Surrogate-model predictions for materials that may not exist (not calculations).

Fr2HgSe2 in Pbam | ML-DFT-r2SCAN | total (electronic + ionic) dielectric constant: 7.4
ScGa3O6 in P-4m2 | ML-r2SCANh | total (electronic + ionic) dielectric constant: 13.2
neodymium manganese chromium oxide (Nd8MnCr7O24) in #2 | ML-r2SCAN+U and HSE06 | total (electronic + ionic) dielectric constant: 18.5
Ni2Te3O8 in #15 | ML-r2SCAN+U and PBEsol+U | total (electronic + ionic) dielectric constant: 13.6